Approximate values: calculated results with some random noise added.

Modelling wide sample 6 of the Sb-doped a-Ti₀.₅₀(Si,Ge)0.50/Si₀.₅Ge₀.₅ contact stack (dopant on Ge site 24 of the film, coordination shell of 7 Ti) with approximate r2SCAN (VASP, relaxed), one finds that the bulk-to-site segregation energy is about -0.89 eV.
Question: For the Li–Li complex (Li_Be–Li_Be) in wurtzite BeO (P6₃mc), what is the E_c − ε(2−/1−) in approximate HSE06 hybrid DFT? Answer: 7.4 eV.
In this work, the valence-band edge of AlAs₀.₆₂₅Sb₀.₃₇₅ above that of AlAs₀.₃₁₂₅Sb₀.₆₈₇₅ for an AlAsSb (Sb content 37.5%)/AlAsSb (Sb content 68.75%) heterostructure, (110) orientation, at the in-plane lattice constant of AlAs₀.₄₃₇₅Sb₀.₅₆₂₅ at the approximate HSE06 + SOC level is about -0.26 eV.
Our approximate HSE06 hybrid DFT estimate of the 3D migration barrier for As migration by the interstitial mechanism in Cu2O (Pn-3m, cuprite, charge -1) (remark: The lowest form's or the saddle's largest moves, in the smaller cell and then in HSE06, add up to over 0.8 Å, so HSE06's value is less sure) is 1.12 eV.
Approximate r2SCAN meta-GGA predicts the impurity segregation energy (interface minus bulk Si₀.₇₅Ge₀.₂₅) for interstitial O at the Si₀.₇₅Ge₀.₂₅/Si(001) interface (1.69×10¹⁴ cm⁻²) (remark: the alloy is an ordered stand-in; a nearly equal site gives another shift) to be about -0.04 eV.
Approximate HSE06 hybrid DFT | the Cd–P complex (Cd_In–P_In) in InP | binding energy of the complex (positive if bound) for n-type limit, E_F = E_c | about -0.06 eV
Estimated 3D migration barrier for Ptᵢ migration in ZnS (F-43m, zinc-blende, neutral charge state) (approximate r2SCAN meta-GGA): 1.19 eV.
